{"formula": "Hf3Si2 on β-Ga2O3(100)", "xc": "ML-r²SCAN", "specific interfacial energy [J m-2]": -2.25}
{"formula": "α-Ga2O3(0001) covered by vanadium diantimonide", "xc": "ML-r²SCAN", "specific interfacial energy [J m-2]": 0.85}
{"formula": "AlGaN2(10-10) covered by vanadium disilicide", "xc": "ML-r²SCAN", "specific interfacial energy [J m-2]": 2.07}
{"formula": "Cd2SeTe(001) covered by ZrIr2", "xc": "ML-r²SCAN", "specific interfacial energy [J m-2]": 0.73}
{"formula": "Ga2AsSb(001) covered by tungsten mononitride", "xc": "ML-r²SCAN", "specific interfacial energy [J m-2]": -1.02}
{"formula": "HfSn on InGaP2(110)", "xc": "ML-r²SCAN", "specific interfacial energy [J m-2]": 0.09}
{"formula": "6H-SiC(0001) covered by zirconium carbide", "xc": "ML-r²SCAN", "specific interfacial energy [J m-2]": 1.92}
{"formula": "O-terminated diamond(001) covered by TiZn3", "xc": "ML-r²SCAN", "specific interfacial energy [J m-2]": -4.12}
{"formula": "NbIr on GaSb(001)", "xc": "ML-r²SCAN", "specific interfacial energy [J m-2]": 0.92}
{"formula": "YIr on BAs(001)", "xc": "ML-r²SCAN", "specific interfacial energy [J m-2]": -0.10}
{"formula": "gallium antimonide (001) covered by molybdenum sesquisulfide", "xc": "ML-r²SCAN", "specific interfacial energy [J m-2]": 0.36}
{"formula": "H-terminated diamond(111) covered by rhodium monoarsenide", "xc": "ML-r²SCAN", "specific interfacial energy [J m-2]": -0.06}
{"formula": "silicon(111) covered by niobium nitride, with segregated Ge", "xc": "ML-r²SCAN", "specific interfacial energy [J m-2]": 0.51}
{"formula": "aluminum antimonide (110) covered by palladium hydride", "xc": "ML-r²SCAN", "specific interfacial energy [J m-2]": -1.00}
{"formula": "zinc oxide (10-10) covered by diyttrium carbide", "xc": "ML-r²SCAN", "specific interfacial energy [J m-2]": -6.17}
{"formula": "O-terminated diamond(110) covered by Ta2Ni", "xc": "ML-r²SCAN", "specific interfacial energy [J m-2]": -2.84}
{"formula": "germanium(111) covered by ScNi", "xc": "ML-r²SCAN", "specific interfacial energy [J m-2]": -0.66}
{"formula": "gallium phosphide (110) covered by Nb3Ir", "xc": "ML-r²SCAN", "specific interfacial energy [J m-2]": 0.80}
{"formula": "AlGaAs2(110) covered by WIr3", "xc": "ML-r²SCAN", "specific interfacial energy [J m-2]": 1.27}
{"formula": "AlGaN2(0001) covered by ErAu2", "xc": "ML-r²SCAN", "specific interfacial energy [J m-2]": 1.10}
{"formula": "CdZnTe2(001) covered by lanthanum monosilicide", "xc": "ML-r²SCAN", "specific interfacial energy [J m-2]": -0.78}
{"formula": "AlGaAs2(110) covered by LaPd3", "xc": "ML-r²SCAN", "specific interfacial energy [J m-2]": 0.16}
{"formula": "V2B3 on AlGaN2(000-1)", "xc": "ML-r²SCAN", "specific interfacial energy [J m-2]": 2.06}
{"formula": "zinc oxide (10-10) covered by chromium diboride", "xc": "ML-r²SCAN", "specific interfacial energy [J m-2]": 1.91}